Within ML-r2SCAN with hybrid band edges, a-Be0.6Zr0.4Se1.4 in contact with 4H-SiC (remark: a learned potential made the glass; this method failed a lab check) is found to have an electron barrier of 0.31 eV.

Within ML-r2SCAN with hybrid band edges, amorphous Al2Be2O5 on 4H-SiC (remark: a learned potential made the glass; this method failed a lab check) is found to have an electron barrier of 1.42 eV.

Within ML-r2SCAN with hybrid band edges, a-CaSnO3 in contact with InP (remark: a learned potential made the glass; this method failed a lab check) is found to have an electron barrier of 0.60 eV.

amorphous Zr0.8Lu0.2O1.9 on GaN was studied in ML-r2SCAN with hybrid band edges (remark: a learned potential made the glass; this method failed a lab check), where its electron barrier equals 1.38 eV.

Within ML-r2SCAN with hybrid band edges, a-La0.6B0.4O1.5 in contact with GaN (remark: a learned potential made the glass; this method failed a lab check) is found to have an electron barrier of 2.39 eV.

Within ML-r2SCAN with hybrid band edges, a-Hf0.9Cd0.1O1.63N0.18 in contact with GaN (remark: a learned potential made the glass; this method failed a lab check) is found to have an electron barrier of 1.37 eV.

a-Ta0.8Ba0.2O1.6N0.4 in contact with 4H-SiC was studied in ML-r2SCAN with hybrid band edges (remark: a learned potential made the glass; this method failed a lab check), where its electron barrier equals -0.02 eV.

a-Dy0.6Mg0.4O1.3 in contact with 4H-SiC was studied in ML-r2SCAN with hybrid band edges (remark: a learned potential made the glass; this method failed a lab check; 4f levels left out), where its electron barrier equals -0.09 eV.

Within ML-r2SCAN with hybrid band edges, a-Sn0.5Si0.5O1.45N0.36 in contact with GaN (remark: a learned potential made the glass; this method failed a lab check) is found to have an electron barrier of 0.64 eV.

a-LaO1.09N0.27 in contact with monolayer MoS2 was studied in ML-r2SCAN with hybrid band edges (remark: a learned potential made the glass; this method failed a lab check), where its electron barrier equals 2.57 eV.

Within ML-r2SCAN with hybrid band edges, amorphous Dy0.5Ti0.5O0.91N0.23 on monolayer WSe2 (remark: a learned potential made the glass; this method failed a lab check; 4f levels left out) is found to have an electron barrier of 1.74 eV.

a-Ba0.6Tm0.4O1.2 in contact with monolayer WSe2 was studied in ML-r2SCAN with hybrid band edges (remark: a learned potential made the glass; this method failed a lab check; 4f levels left out), where its electron barrier equals 2.69 eV.

a-YNbO4 in contact with 4H-SiC was studied in ML-r2SCAN with hybrid band edges (remark: a learned potential made the glass; this method failed a lab check), where its electron barrier equals -0.27 eV.

a-B0.6P0.4O1.9 in contact with 4H-SiC was studied in ML-r2SCAN with hybrid band edges (remark: a learned potential made the glass; this method failed a lab check), where its electron barrier equals 4.42 eV.

Within ML-r2SCAN with hybrid band edges, a-Y0.8Mg0.2O1.4 in contact with monolayer MoS2 (remark: a learned potential made the glass; this method failed a lab check) is found to have an electron barrier of 3.44 eV.

a-Dy2O3 in contact with GaSb was studied in ML-r2SCAN with hybrid band edges (remark: a learned potential made the glass; this method failed a lab check; 4f levels left out), where its electron barrier equals 1.92 eV.